# Estimates from a network trained on simulations for materials that may not exist

YBO2Se (Cmc21), (110) surface, from the bulk band edges by ML-r2SCAN meta-GGA -> ionization energy 5.54 eV
YIn2AlS6 (C2/c), S migration by the vacancy mechanism, charge: -2, path: the easiest by ML-r²SCAN+rVV10 on a learned potential's paths -> migration barrier 0.94 eV
2L-CuTe2Cl by ML-r²SCAN+rVV10 (remark: this method failed a lab check) -> interlayer separation energy 0.329 J m⁻²
amorphous Al0.57Si0.22K0.21O1.4 by ML-r2SCAN meta-GGA (remark: a learned potential made the glass) -> ε(0) 6.63